Machine-learning estimates for possibly hypothetical materials

Task: estimate the ML-r²SCAN + spin-orbit coupling result for Ga3 Mg2 O8 Sb1 [R-3m].
Answer: hole-band spin splitting 0.00 meV